A (011) slab of Mg<sub>2</sub>Ti<sub>5</sub>Pb<sub>3</sub>W<sub>5</sub>O<sub>30</sub> [P1] was studied in ML-r²SCAN, where its E<sub>vac</sub> − E<sub>VBM</sub> equals 7.06 eV.